Estimates for ideal, clean interfaces

cubic V₃Sb (110) deposited on hexagonal Sm (0001) by surrogate r2SCAN+rVV10 => ideal work of separation 3.3 J/m2
orthorhombic Pd₂B (101) deposited on cubic YH₂ (110) by surrogate r2SCAN+rVV10 => ideal work of separation 2.8 J/m2
P4/mbm Hf3Ge2(100) on P63/mmc Mo2GaC(0001) by surrogate r2SCAN+rVV10 => ideal work of separation 4.3 J/m2
tetragonal Zr₃Te (110) deposited on tetragonal Hf₂Ge (211) by surrogate r2SCAN+rVV10 => ideal work of separation 3.6 J/m2